Surrogate-model predictions

Fe(110) deposited on tungsten carbide-type MoC(10−11) | estimated r²SCAN+rVV10 (remark: this method has passed no lab check, and failed one on pairs that react) | reversible work per unit area to separate the interface into two free surfaces: 4.35 J m-2
Os(0001) deposited on Si3N4(0001) (α-silicon nitride type) | estimated r²SCAN+rVV10 (remark: this method failed its lab check) | reversible work per unit area to separate the interface into two free surfaces: 2.19 J m-2